a monoclinic TaAs2(10-1)/zinc-blende HgTe(110) stack was studied in ML-r2SCAN+rVV10 with HSE06 band edges (remark: this method failed a lab check), where its n-SBH equals -0.35 eV. Within ML-r²SCAN, orthorhombic ordered Sr0.5Ca1.5Si (space group No. 26) is found to have a low-frequency dielectric constant of 25.7. a Fe3Ti/a-ZrO2 stack, interfacial oxygen 7 nm⁻² was studied in ML-r²SCAN (remark: a learned potential made the glass), where its unrelaxed work of separation equals 3.52 J/m2. Within ML-r2SCAN+rVV10 with HSE06 band edges, monolayer PtS2 on Zn(10-10) (remark: this method failed a lab check) is found to have an n-SBH of 0.78 eV. rhombohedral MoCdF6 (space group No. 148) was studied in ML-r2SCAN+U and HSE06, where its low-frequency dielectric constant equals 6.02. Within ML-r²SCAN, orthorhombic Sc2BaTeSe3 (space group No. 63) is found to have an E_form of -1.99 eV/atom. monoclinic ZrAl7InLa7O24 (space group No. 8) was studied in ML-r2SCANh, where its predicted band-gap energy equals 1.74 eV. Within ML-r2SCAN+rVV10, Ba4PtS3 (space group Cmcm) is found to have a K_0 of 44.9 GPa. Within ML-r2SCAN+rVV10, tetragonal ordered Ga0.5Al0.5Sb (space group No. 115) (300 K) is found to have an isotopically pure lattice thermal conductivity of 44 W m-1 K-1. monoclinic Al4PtZr4 (space group No. 12) was studied in ML-r²SCAN, where its room-temperature resistivity equals 52 micro-ohm cm. Within ML-r²SCAN, amorphous Si-Ge-Al-O (cation ratio Si:Ge:Al = 88:8:4) (remark: a learned potential made the glass) is found to have a DC dielectric constant of 3.97. a crystalline NbIrC2/a-ZrO2 stack was studied in ML-r²SCAN (remark: a learned potential made the glass; this method failed a lab check), where its eWF equals 4.30 eV.